Estimated by a model fitted to DFT

ML-r2SCAN+rVV10 gives monoclinic Pd5B2(100) on top of hexagonal Hf(10-10) a W_sep of 4.84 J/m2. ML-r2SCAN+rVV10 predicts that cubic LaNi2(110) on top of fcc Pt(100) has a W_sep of 4.45 J/m2. ML-r2SCAN+rVV10 gives orthorhombic ZrSi(010) on top of orthorhombic Bi2SiO5(100) (remark: this method failed a lab check: work of separation) a W_sep of 2.35 J/m2. ML-r2SCAN+rVV10 gives hexagonal Ta4AlC3(0001) on top of tetragonal NbP(101) a W_sep of 4.26 J/m2. ML-r2SCAN+rVV10 gives orthorhombic MgTe2O5(001) on top of monoclinic SrSiO3(11-1) a W_sep of 0.53 J/m2. ML-r2SCAN+rVV10 predicts that Fd-3m LaRh2(111) on P63/mcm Ta5N6(0001) has a W_sep of 3.63 J/m2. ML-r2SCAN+rVV10 predicts that hexagonal LaCu2(10-10) on top of orthorhombic BaH2(100) (remark: this method failed a lab check: work of separation) has a W_sep of 1.4 J/m2. ML-r2SCAN+rVV10 gives cubic HfRu(100) on top of tetragonal MgF2(100) (remark: this method failed a lab check: work of separation) a W_sep of 1.04 J/m2. ML-r2SCAN+rVV10 gives cubic Xe(110) on top of cubic ScNiBi(110) a W_sep of 0.26 J/m2. ML-r2SCAN+rVV10 predicts that tetragonal CoSn2(101) on top of rhombohedral RbHoSe2(10-14) (remark: this method failed a lab check: work of separation) has a W_sep of 0.51 J/m2. ML-r2SCAN+rVV10 predicts that Heusler Co2MnGe(111) on top of cubic Cs2SnCl6(110) (remark: this method failed a lab check: work of separation) has a W_sep of 1.11 J/m2. ML-r2SCAN+rVV10 gives cubic YZn(100) on top of monoclinic MgV2O6(001) (remark: this method failed a lab check: work of separation) a W_sep of 3.42 J/m2. ML-r2SCAN+rVV10 gives rhombohedral Bi(01-12) on top of orthorhombic CaTi2O4(010) a W_sep of 1.35 J/m2. ML-r2SCAN+rVV10 predicts that cubic LaCd(100) on top of rhombohedral YOF(0001) (remark: this method failed a lab check: work of separation) has a W_sep of 0.7 J/m2. ML-r2SCAN+rVV10 gives Pnma Ca2Si(100) on P-4m2 HgCdTe2(001) [zincblende (100)] a W_sep of 1.34 J/m2. ML-r2SCAN+rVV10 predicts that cubic ZnSe(110) on top of monoclinic In6S7(100) has a W_sep of 0.6 J/m2. ML-r2SCAN+rVV10 predicts that Im-3m Mo(100) on Pnma CoB(110) has a W_sep of 5.39 J/m2. ML-r2SCAN+rVV10 gives rhombohedral NaScO2(0001) on top of monoclinic BaBiO3(001) a W_sep of 1.43 J/m2. ML-r2SCAN+rVV10 gives orthorhombic Si2CN4(100) on top of cubic Mg2Sn(111) a W_sep of 1 J/m2. ML-r2SCAN+rVV10 predicts that Fm-3m Co(110) on P63mc GaN(11-20) (remark: this method failed a lab check: work of separation) has a W_sep of 2.29 J/m2. ML-r2SCAN+rVV10 predicts that bcc Li(100) on top of rhombohedral Ga2O3(10-11) (remark: this method failed a lab check: work of separation) has a W_sep of 3.18 J/m2. ML-r2SCAN+rVV10 gives α-B6O(10-11) on top of rhombohedral RbTbSe2(10-14) a W_sep of 1.29 J/m2. ML-r2SCAN+rVV10 gives F-43m CuCl(110) on Fddd Sc2S3(001) a W_sep of 1.02 J/m2. ML-r2SCAN+rVV10 predicts that δ-NbN(100) on top of trigonal ZrS2(0001) (remark: this method failed a lab check: work of separation) has a W_sep of 1.29 J/m2. ML-r2SCAN+rVV10 predicts that tetragonal Zr3Si(100) on top of L12 VIr3(100) has a W_sep of 5.17 J/m2. ML-r2SCAN+rVV10 gives fcc Rh(100) on top of orthorhombic RbO(013) (remark: this method failed a lab check: work of separation) a W_sep of 0.47 J/m2. ML-r2SCAN+rVV10 predicts that Im-3m Ta(110) on P213 PdGa(100) has a W_sep of 3.67 J/m2. ML-r2SCAN+rVV10 predicts that cubic InP(110) on top of orthorhombic CaZrO3(010) has a W_sep of 0.61 J/m2. ML-r2SCAN+rVV10 gives hexagonal Cr2AlC(10-10) on top of tetragonal Hf2Ge(101) a W_sep of 2.57 J/m2. ML-r2SCAN+rVV10 predicts that Fm-3m CoSi2(111) on F-43m GaN(100) (remark: this method failed a lab check: work of separation) has a W_sep of 3.82 J/m2. ML-r2SCAN+rVV10 gives tetragonal Sn(100) on top of trigonal SnSe2(0001) (remark: this method failed a lab check: work of separation) a W_sep of 0.43 J/m2. ML-r2SCAN+rVV10 predicts that cubic Ca(110) on top of cubic ScF3(100) (remark: this method failed a lab check: work of separation) has a W_sep of 0.95 J/m2.